compound & method & remark & electron injection barrier [eV] \\
\hline
NbO/O-terminated diamond (001) interface & ML-r²SCAN with HSE06 band edges & this method failed a lab check & 3.3 \\